Surrogate-model predictions

cubic MgO (Fm-3m, #225), P-on-Mg substitution adjacent to a Te-on-O substitution / estimated DFT-HSE06 (remark: shallow levels aren't counted) / (+5/+3) thermodynamic transition level above the valence band edge: 0.46 eV
hexagonal La2O3, interstitial C adjacent to an O self-interstitial / ML-predicted DFT-HSE06 (remark: shallow levels aren't counted) / (−2/−4) thermodynamic transition level above the valence band edge: 3.93 eV